Surrogate-model predictions

With ML-estimated r2SCAN+rVV10, we obtain for P6/mmm TiB2(0001) on Fm-3m ScB12(110) an ideal work of separation (W_sep) of 6.23 J/m2.

With ML-estimated r2SCAN+rVV10, we obtain for Cmcm YSi(010) on Pnma Ni2Ge(100) an ideal work of separation (W_sep) of 3.05 J/m2.

Calculations on MgAl2C2(10-11) deposited on CaMoO4(101) with ML-estimated r2SCAN+rVV10 yield an ideal work of separation (W_sep) of 1.32 J/m2.

Calculations on FeNi3(100) deposited on Mo5Si3(100) with ML-estimated r2SCAN+rVV10 yield an ideal work of separation (W_sep) of 5.11 J/m2.

Calculations on In(001) deposited on SrF2(110) with ML-estimated r2SCAN+rVV10 (remark: this method failed a lab check: work of separation) yield an ideal work of separation (W_sep) of 0.34 J/m2.

Calculations on CuAu(001) deposited on V3Sn(100) with ML-estimated r2SCAN+rVV10 yield an ideal work of separation (W_sep) of 3.8 J/m2.

Calculations on Sn(101) deposited on LaRh(001) with ML-estimated r2SCAN+rVV10 yield an ideal work of separation (W_sep) of 2.24 J/m2.

Calculations on NiGe(101) deposited on Ti(0001) with ML-estimated r2SCAN+rVV10 yield an ideal work of separation (W_sep) of 4.26 J/m2.

Calculations on HoAs(100) deposited on TiAlN2(110) [rock salt (100)] with ML-estimated r2SCAN+rVV10 yield an ideal work of separation (W_sep) of 1.46 J/m2.

With ML-estimated r2SCAN+rVV10, we obtain for W(110) on Bi2O3(−101) (remark: this method failed a lab check: a work of adhesion's change between two substrates) a separation work of 2.14 J/m2.

With ML-estimated r2SCAN+rVV10, we obtain for Nb3B4(001) deposited on NdPO4(010) (remark: this method failed a lab check: work of separation) an ideal work of separation (W_sep) of 1.47 J/m2.

With ML-estimated r2SCAN+rVV10, we obtain for Ce(111) on V-terminated SrVO3(001) (remark: this method has passed no lab check, and failed one on pairs that react) a separation work of 3.01 J/m2.